# Machine-learning estimates for known or invented materials (not first-principles results)

We ran ML-r2SCAN with HSE06's shift on amorphous Si66P30Al4 oxide (remark: a learned potential made the glass; this method failed a lab check) and found that its predicted band gap energy by the Tauc method is 7.72 eV.
We ran ML-HSE06 on Zn on S's site in MgZnS2 in R3m (remark: further charges may be stable) and found that its (0/−) acceptor level above the valence band is 3.30 eV.
We ran an ML model of a learned potential on Ga$_{0.09}$Ge$_{0.25}$Te$_{0.08}$S$_{0.58}$ glass and found that its specific mass is 3.13 g/cm^3.
We ran ML-r2SCAN on the Nb$_{2}$Se$_{3}$/ZnS(001) interface and found that its interfacial energy is 0.82 J/m^2.